According to ML-r2SCAN+rVV10 and r2SCAN, Ge2 S6 Si1 (space group C2/c, No. 15) has a max. polar LO freq. of 583 cm^-1.
At the ML-r2SCAN and HSE06 level, Y3HgCrS7 (space group P63) shows a max. polar LO freq. of 389 cm^-1.
According to ML-r2SCAN+U and HSE06, Ca2 Mn4 O41 Pu12 Ta12 (space group Pm, No. 6) has a max. polar LO freq. of 749 cm^-1.
According to ML-r2SCAN+U and HSE06, Cr1 Li1 O6 Si2 (space group C2/c, No. 15) has a max. polar LO freq. of 1185 cm^-1.
At the ML-r2SCAN+rVV10 and r2SCAN level, Hg1 In4 P4 Se1 (space group R3m, No. 160) shows a max. polar LO freq. of 340 cm^-1.
At the ML-r2SCAN meta-GGA level, Tb2B4O9 (space group P-1) shows a max. polar LO freq. of 1395 cm^-1.
According to ML-r2SCAN+U and HSE06, Cu1 Mg2 O8 Sb3 (space group R-3m, No. 166) has a max. polar LO freq. of 713 cm^-1.
According to ML-r2SCAN meta-GGA, CaC2O2N2 (space group R-3c) has a max. polar LO freq. of 1744 cm^-1.
At the ML-r2SCAN meta-GGA level, Fe2 Ge2 O7 (space group P21/c, No. 14) shows a max. polar LO freq. of 954 cm^-1.
At the ML-r2SCAN and r2SCAN+rVV10 level, Na(NH3)2Br (space group C2/c) shows a max. polar LO freq. of 3760 cm^-1.
According to ML-r2SCAN meta-GGA, Al2 Sb1 Se4 (space group I-42d, No. 122) has a max. polar LO freq. of 403 cm^-1.
At the ML-r2SCAN+rVV10 and r2SCAN level, Al24 In7 P32 Sc1 (space group P-43m, No. 215) shows a max. polar LO freq. of 484 cm^-1.
At the ML-r2SCAN+rVV10 and r2SCAN level, Na2PrCl5 (space group Pnma) shows a max. polar LO freq. of 277 cm^-1.
According to ML-r2SCAN meta-GGA, Ba2 Gd1 In1 O5 (space group R3m, No. 160) has a max. polar LO freq. of 641 cm^-1.
According to ML-r2SCAN meta-GGA, Bi1 La2 Na3 O6 (space group C2/m, No. 12) has a max. polar LO freq. of 518 cm^-1.
At the ML-r2SCAN meta-GGA level, Ba1 O8 Sr1 W2 (space group I-4, No. 82) shows a max. polar LO freq. of 924 cm^-1.
At the ML-r2SCAN and r2SCAN+rVV10 level, Li3In2GaS6 (space group C2) shows a max. polar LO freq. of 430 cm^-1.
At the ML-r2SCAN and r2SCAN+rVV10 level, Cs2SiTe3 (space group C2/m) shows a max. polar LO freq. of 392 cm^-1.
According to ML-r2SCAN and r2SCAN+rVV10, In1 Mg1 S4 V1 (space group Imma, No. 74) has a max. polar LO freq. of 402 cm^-1.
According to ML-r2SCAN+U and HSE06, Br2 Ca3 Co2 O5 (space group Imm2, No. 44) has a max. polar LO freq. of 763 cm^-1.
At the ML-r2SCAN+rVV10 and r2SCAN level, Sn2(AlF4)F3 (space group Pnma) shows a max. polar LO freq. of 686 cm^-1.
At the ML-r2SCAN and r2SCAN+rVV10 level, As4 Ni4 Ti3 (space group I-42m, No. 121) shows a max. polar LO freq. of 342 cm^-1.
According to ML-r2SCAN meta-GGA, Ba2SnO4 (space group P4/mmm) has a max. polar LO freq. of 677 cm^-1.
According to ML-r2SCAN meta-GGA, CaSn2O5 (space group Pbam) has a max. polar LO freq. of 737 cm^-1.
According to ML-r2SCAN and HSE06, Bi1 La1 O10 Y4 (space group Cmcm, No. 63) has a max. polar LO freq. of 675 cm^-1.
According to ML-r2SCAN+rVV10 and HSE06, N4H12Cl2FeO4 (space group P21/c) has a max. polar LO freq. of 3675 cm^-1.
According to ML-r2SCAN and r2SCAN+rVV10, C5H8LiTaO4 (space group P1, No. 1) has a max. polar LO freq. of 3263 cm^-1.
At the ML-r2SCAN and r2SCAN+rVV10 level, Ba4 S3 Te1 (space group Cmmm, No. 65) shows a max. polar LO freq. of 240 cm^-1.
According to ML-r2SCAN meta-GGA, B1 Ce1 O2 Se1 (space group Cmc21, No. 36) has a max. polar LO freq. of 1558 cm^-1.
According to ML-r2SCAN+U and HSE06, B2 Br8 Mo1 (space group C2/c, No. 15) has a max. polar LO freq. of 720 cm^-1.
At the ML-r2SCAN meta-GGA level, F6 O12 Rh3 Sc1 Se3 (space group P-1, No. 2) shows a max. polar LO freq. of 952 cm^-1.
At the ML-r2SCAN and r2SCAN+rVV10 level, S1 Sr2 Te3 (space group P1, No. 1) shows a max. polar LO freq. of 281 cm^-1.